ML-HSE06 + spin-orbit coupling gives the In0.25Ga0.75As0.75Sb0.25/InAlAs (In fraction 0.5) heterojunction on InP(001) (remark: this method failed a lab check) an E_v(In0.25Ga0.75As0.75Sb0.25) - E_v(In0.5Al0.5As) of 0.54 eV.
ML-HSE06 + spin-orbit coupling gives the MgSeTe (Te fraction 0.3125)/InAs0.375P0.375Sb0.25 heterojunction on InAs(001) (remark: this method failed a lab check) an E_v(MgSe0.6875Te0.3125) - E_v(InAs0.375P0.375Sb0.25) of -1.25 eV.
ML-HSE06 + spin-orbit coupling gives the Zn0.125Cd0.1875Mg0.6875Se/Al0.625Ga0.375As0.5Sb0.5 heterojunction on InP(110) (remark: this method failed a lab check) an E_v(Zn0.125Cd0.1875Mg0.6875Se) - E_v(Al0.625Ga0.375As0.5Sb0.5) of -1.78 eV.
ML-HSE06 + spin-orbit coupling gives the ZnSeTe (Te fraction 0.6875)/Al0.3125Ga0.6875As0.5625Sb0.4375 heterojunction on In0.6875Ga0.3125As(001) (remark: this method failed a lab check) an E_v(ZnSe0.3125Te0.6875) - E_v(Al0.3125Ga0.6875As0.5625Sb0.4375) of -0.50 eV.
ML-HSE06 + spin-orbit coupling gives the Al0.5625Ga0.4375As0.1875P0.8125/AlGaAs (Al fraction 0.9375) heterojunction on Al0.9375Ga0.0625As(110) (remark: this method failed a lab check) an E_v(Al0.5625Ga0.4375As0.1875P0.8125) - E_v(Al0.9375Ga0.0625As) of -0.03 eV.
ML-HSE06 + spin-orbit coupling predicts that the AlGaAs (Al fraction 0.4375)/In0.4375Al0.3125Ga0.25P heterojunction on Ge(110) (remark: this method failed a lab check) has an E_v(Al0.4375Ga0.5625As) - E_v(In0.4375Al0.3125Ga0.25P) of 0.43 eV.
ML-HSE06 + spin-orbit coupling predicts that the In0.0625Al0.9375As0.25Sb0.75/AlGaSb (Al fraction 0.75) heterojunction on GaSb(001) (remark: this method failed a lab check) has an E_v(In0.0625Al0.9375As0.25Sb0.75) - E_v(Al0.75Ga0.25Sb) of -0.20 eV.
ML-HSE06 + spin-orbit coupling predicts that the MgS/Al0.75Ga0.25As0.6875Sb0.3125 heterojunction on InAs(001) (remark: this method failed a lab check) has an E_v(MgS) - E_v(Al0.75Ga0.25As0.6875Sb0.3125) of -2.17 eV.
ML-HSE06 + spin-orbit coupling predicts that the InAlAs (In fraction 0.4375)/Al0.75Ga0.25As0.25Sb0.75 heterojunction on GaAs(001) (remark: this method failed a lab check) has an E_v(In0.4375Al0.5625As) - E_v(Al0.75Ga0.25As0.25Sb0.75) of -0.80 eV.
ML-HSE06 + spin-orbit coupling gives InSb/AlAs0.25Sb0.75 on In0.9375Ga0.0625As(110) (remark: this method failed a lab check) an E_v(InSb) - E_v(AlAs0.25Sb0.75) of 0.95 eV.
ML-HSE06 + spin-orbit coupling predicts that In0.125Ga0.875As/Cd0.5Mg0.5S0.3125Se0.6875 on In0.125Al0.875As(001) (remark: this method failed a lab check) has an E_v(In0.125Ga0.875As) - E_v(Cd0.5Mg0.5S0.3125Se0.6875) of 1.35 eV.
ML-HSE06 + spin-orbit coupling predicts that the InAlP (In fraction 0.8125)/GaAsSb (Sb fraction 0.125) heterojunction on Ge(110) (remark: this method failed a lab check) has an E_v(In0.8125Al0.1875P) - E_v(GaAs0.875Sb0.125) of -0.63 eV.
ML-HSE06 + spin-orbit coupling gives the GaAsP (P fraction 0.25)/HgMgS (Hg fraction 0.6875) heterojunction on GaAs(001) (remark: this method failed a lab check) an E_v(GaAs0.75P0.25) - E_v(Hg0.6875Mg0.3125S) of 0.85 eV.
ML-HSE06 + spin-orbit coupling predicts that AlSb0.5P0.5/AlP0.6875Sb0.3125 on GaAs(110) (remark: this method failed a lab check) has an E_v(AlSb0.5P0.5) - E_v(AlP0.6875Sb0.3125) of 0.08 eV.
ML-HSE06 + spin-orbit coupling gives the SnGe (Ge fraction 0.75)/Si heterojunction on Si(001) (remark: this method failed a lab check) an E_v(Sn0.25Ge0.75) - E_v(Si) of 1.26 eV.
ML-HSE06 + spin-orbit coupling gives the ZnSTe (Te fraction 0.25)/In0.1875Al0.1875Ga0.625As heterojunction on Zn0.1875Mg0.8125S(110) (remark: this method failed a lab check) an E_v(ZnS0.75Te0.25) - E_v(In0.1875Al0.1875Ga0.625As) of -0.85 eV.
ML-HSE06 + spin-orbit coupling gives the In0.6875Ga0.3125As0.5625P0.4375/In0.4375Al0.5625As0.875P0.125 heterojunction on InP(001) (remark: this method failed a lab check) an E_v(In0.6875Ga0.3125As0.5625P0.4375) - E_v(In0.4375Al0.5625As0.875P0.125) of 0.15 eV.
ML-HSE06 + spin-orbit coupling gives the MgSTe (Te fraction 0.6875)/In0.4375Al0.5625P0.625Sb0.375 heterojunction on GaSb(110) (remark: this method failed a lab check) an E_v(MgS0.3125Te0.6875) - E_v(In0.4375Al0.5625P0.625Sb0.375) of -1.08 eV.
ML-HSE06 + spin-orbit coupling predicts that Zn0.375Mg0.625Se0.625Te0.375/In0.875Al0.125As on GaSb(110) (remark: this method failed a lab check) has an E_v(Zn0.375Mg0.625Se0.625Te0.375) - E_v(In0.875Al0.125As) of -0.86 eV.
ML-HSE06 + spin-orbit coupling gives the In0.75Ga0.25As0.8125Sb0.1875/In0.125Al0.6875Ga0.1875As0.4375Sb0.5625 heterojunction on AlP0.125Sb0.875(110) (remark: this method failed a lab check) an E_v(In0.75Ga0.25As0.8125Sb0.1875) - E_v(In0.125Al0.6875Ga0.1875As0.4375Sb0.5625) of 0.04 eV.
ML-HSE06 + spin-orbit coupling gives the MgSSe (Se fraction 0.9375)/Zn0.625Mg0.375Se0.25Te0.75 heterojunction on GaSb(001) (remark: this method failed a lab check) an E_v(MgS0.0625Se0.9375) - E_v(Zn0.625Mg0.375Se0.25Te0.75) of -1.29 eV.
ML-HSE06 + spin-orbit coupling gives the Hg0.5Zn0.5S0.625Te0.375/InAlP (In fraction 0.5) heterojunction on In0.8125Al0.1875P(001) (remark: this method failed a lab check) an E_v(Hg0.5Zn0.5S0.625Te0.375) - E_v(In0.5Al0.5P) of 0.40 eV.
ML-HSE06 + spin-orbit coupling gives the ZnSTe (Te fraction 0.5625)/CdSTe (Te fraction 0.0625) heterojunction on GaAs(001) (remark: this method failed a lab check) an E_v(ZnS0.4375Te0.5625) - E_v(CdS0.9375Te0.0625) of 0.83 eV.
ML-HSE06 + spin-orbit coupling gives the InGaAs (In fraction 0.1875)/AlAsP (P fraction 0.3125) heterojunction on GaAs0.875Sb0.125(001) (remark: this method failed a lab check) an E_v(In0.1875Ga0.8125As) - E_v(AlAs0.6875P0.3125) of 0.65 eV.
ML-HSE06 + spin-orbit coupling predicts that Hg0.3125Cd0.6875S/InAs on AlP(001) (remark: this method failed a lab check) has an E_v(Hg0.3125Cd0.6875S) - E_v(InAs) of -1.34 eV.
ML-HSE06 + spin-orbit coupling gives the Al0.9375Ga0.0625As0.625P0.375/In0.0625Al0.3125Ga0.625P heterojunction on GaP(110) (remark: this method failed a lab check) an E_v(Al0.9375Ga0.0625As0.625P0.375) - E_v(In0.0625Al0.3125Ga0.625P) of 0.11 eV.
ML-HSE06 + spin-orbit coupling predicts that the Al0.1875Ga0.8125As0.25Sb0.75/In0.8125Al0.1875As0.6875Sb0.3125 heterojunction on InAs(001) (remark: this method failed a lab check) has an E_v(Al0.1875Ga0.8125As0.25Sb0.75) - E_v(In0.8125Al0.1875As0.6875Sb0.3125) of 0.23 eV.
ML-HSE06 + spin-orbit coupling predicts that In0.875Ga0.125As/In0.0625Al0.5625Ga0.375As0.375Sb0.625 on InP(001) (remark: this method failed a lab check) has an E_v(In0.875Ga0.125As) - E_v(In0.0625Al0.5625Ga0.375As0.375Sb0.625) of -0.22 eV.
ML-HSE06 + spin-orbit coupling gives the GaSb/In0.125Ga0.875As0.125Sb0.875 heterojunction on Hg0.1875Mg0.8125Se(110) (remark: this method failed a lab check) an E_v(GaSb) - E_v(In0.125Ga0.875As0.125Sb0.875) of 0.04 eV.
ML-HSE06 + spin-orbit coupling predicts that In0.3125Ga0.6875As0.0625Sb0.9375/In0.5625Ga0.4375As0.25Sb0.75 on GaSb(001) (remark: this method failed a lab check) has an E_v(In0.3125Ga0.6875As0.0625Sb0.9375) - E_v(In0.5625Ga0.4375As0.25Sb0.75) of 0.07 eV.
ML-HSE06 + spin-orbit coupling predicts that the In0.75Ga0.25As0.4375P0.5625/In0.5Al0.5As0.0625P0.9375 heterojunction on InP(001) (remark: this method failed a lab check) has an E_v(In0.75Ga0.25As0.4375P0.5625) - E_v(In0.5Al0.5As0.0625P0.9375) of 0.29 eV.
ML-HSE06 + spin-orbit coupling gives the CdSe/AlGaP (Al fraction 0.75) heterojunction on GaP(001) (remark: this method failed a lab check) an E_v(CdSe) - E_v(Al0.75Ga0.25P) of 0.39 eV.